{"formula": "Si0.1875Ge0.8125/Si0.71875Ge0.28125 on Ge0.9Sn0.1(110)", "xc": "ML-HSE06 + spin-orbit coupling", "remark": "this method failed a lab check", "hole barrier from the first layer into the second [eV]": 0.3}
{"formula": "tetragonal LiPdCuCdSb2", "sg": "P4/nmm, #129", "xc": "ML-r2SCAN+rVV10", "shear modulus [GPa]": 25}
{"formula": "triclinic PtGe3P2", "sg": "P1, #1", "case": "vacant germanium site (VGe)", "xc": "ML-DD-RSH-CAM", "remark": "further charges may be stable", "transition level above valence band (0/-1) [eV]": 0.2}
{"formula": "triclinic Ni5(SO3)4Br2", "sg": "P-1, #2", "xc": "ML-r2SCAN+U", "shear modulus [GPa]": 31}
{"formula": "NiSi2(110) (Fm-3m)/InSbS3(001) (Pnma) interface", "xc": "ML-r2SCAN+rVV10", "remark": "this method failed a lab check", "work of separation [J/m²]": 0.5}
{"formula": "Sn(100)/wolframite-type InTaO4(−111) stack", "xc": "ML-r2SCAN+rVV10 with HSE06 band edges", "electron barrier [eV]": 1.9}
{"formula": "orthorhombic BaVO2(SeO3)F", "sg": "Pbca, #61", "case": "vacant oxygen site (Va(O))", "xc": "ML-r2SCAN with HSE06 band edges", "remark": "further charges may be stable", "transition level above valence band (+1/0) [eV]": 2.5}
{"formula": "tetragonal BaLi3Be4GaO8", "sg": "I41/amd, #141", "xc": "ML-DD-r2SCANH with spin-orbit coupling", "predicted band gap [eV]": 8.3}